Machine-learning estimates, not calculations

wurtzite ZnO (P63mc), Ba on Zn's site next to Na on Zn's site
functional: ML-estimated HSE06
pair binding energy (Ba_Zn× + Na_Zn′ -> (Ba_Zn–Na_Zn)′, positive means attraction): 0.08 eV

monoclinic ZrO2 (P21/c), Ti on Zr's site next to interstitial Cu
functional: ML-predicted HSE06
pair binding energy (Ti_Zr′ + Cu_i× -> (Ti_Zr–Cu_i)′, positive means attraction): 0.7 eV

alpha-Al2O3 (R-3c), interstitial Ni next to interstitial O
functional: ML-estimated HSE06
pair binding energy (Ni_i• + O_i× -> (Ni_i–O_i)•, positive means attraction): 0.72 eV

zinc-blende SeZn, diffusion of interstitial iron, charge state 0
functional: ML-estimated HSE06
migration barrier: 0.53 eV

ordered Hf0.5Zr0.5O2 (No. 7), cadmium replacing hafnium adjacent to selenium replacing oxygen (CdHf–SeO), alloy with ordered site occupancy
functional: surrogate HSE06
pair binding energy (Cd_Hf′′ + Se_O′′ -> (Cd_Hf–Se_O)′′′′, positive means attraction): 0.66 eV

rhombohedral AlLaO3, arsenic replacing aluminum adjacent to carbon replacing lanthanum (AsAl–CLa)
functional: ML-HSE06
pair binding energy (As_Al× + C_La′′′ -> (As_Al–C_La)′′′, positive means attraction): 1.61 eV

MgO (Fm-3m), Be on Mg's site next to a vacancy of Mg
functional: ML-estimated HSE06
pair binding energy (EF at the CBM, positive means attraction): 0.24 eV

zinc-blende AsGa (No. 216), calcium replacing gallium adjacent to interstitial cobalt (Ca_Ga–Co_i)
functional: ML-predicted HSE06
pair binding energy (Ca_Ga′ + Co_i• -> (Ca_Ga–Co_i)×, positive means attraction): 0.47 eV

rutile O2Ti, nickel replacing titanium adjacent to interstitial lithium (Ni_Ti–Li_i)
functional: estimated HSE06
pair binding energy (neutral defects, positive means attraction): 2.6 eV

hexagonal GaN, arsenic replacing gallium adjacent to hafnium replacing gallium (AsGa–HfGa)
functional: ML-estimated HSE06
remark: shallow levels aren't counted
(+/3+) charge transition level above the VBM: 1.88 eV

rutile O2Sn, calcium replacing tin adjacent to phosphorus replacing tin (CaSn–PSn)
functional: ML-predicted HSE06
remark: shallow levels aren't counted
(0/+) charge transition level above the VBM: 0.71 eV

zircon-type O4SiZr, potassium replacing silicon adjacent to interstitial lithium (K_Si–Li_i)
functional: ML-predicted HSE06
remark: shallow levels aren't counted
(+/2+) charge transition level below the CBM: 5.46 eV